| Compound | Symmetry | System | Functional | Remark | Charge-state transition level (+/0) referenced to the VBM [eV] |
|---|---|---|---|---|---|
| Cs3FTe | Pm-3m, no. 221 | Cs vacancy defect (Vac_Cs) | ML-DD-RSH-CAM | further charges may be stable | 0.48 |
| Sn7GeO16 | Immm | interstitial H | ML-HSE06 | further charges may be stable | 2.85 |